Task: estimate the ML-r²SCAN result for amorphous 72.6ZrO2·19.1Sc2O3·8.3Lu2O3 (remark: a learned potential made the glass).
Answer: static dielectric constant ε_0 22

Task: estimate the ML-r2SCAN+rVV10 result for Al3Sc(111)/SnO(001) (litharge structure) (remark: this method failed a lab check).
Answer: ideal work of separation (W_sep) 0.8 J/m2